GaAsO4 [C2221] by ML-r2SCAN -> ε∞ 2.72